Predictions of a model fitted to DFT for real and hypothetical materials.

[ML-hybrid DFT (HSE06)] Na3BO3 (trisodium borate) (Cmcm, No. 63), (021)-oriented surface, from the bulk band edges: ionization potential (IP) = 4.44 eV
[ML-r2SCAN+rVV10] Na2Al2Sb3 (P2_1/c, No. 14), (100)-oriented surface, from the bulk band edges: ionization potential (IP) = 3.21 eV